Formula & Method & Remark & Zero-frequency dielectric constant \\
\hline
non-crystalline Zr$_{0.5}$Ga$_{0.33}$Ti$_{0.17}$O$_{1.835}$ & ML-DFT (r2SCAN) & a learned potential made the glass & 20.0 \\
amorphous Si57Al36Ti7 oxide & ML-DFT (r2SCAN) & a learned potential made the glass & 5.52 \\
amorphous P53F47 at 1.953 g/cm³ & ML-DFT (r2SCAN) & a learned potential made the glass & 8.5 \\
amorphous In81Ge12Zr7 oxide & ML-DFT (r2SCAN) & a learned potential made the glass & 16.0 \\
non-crystalline Si$_{0.33}$Ge$_{0.31}$W$_{0.18}$Ti$_{0.18}$O$_{2.18}$ & ML-DFT (r2SCAN) & a learned potential made the glass & 6.66 \\
amorphous Ta42Pb26Ge21Nb11 oxide & ML-DFT (r2SCAN) & a learned potential made the glass & 17.2 \\
amorphous Sn65Ga26Al9 oxide & ML-DFT (r2SCAN) & a learned potential made the glass & 13.6 \\
non-crystalline PTaO$_{x}$N$_{y}$ (P:Ta = 61:39, O:N = 59:41) & ML-DFT (r2SCAN) & a learned potential made the glass & 11.4 \\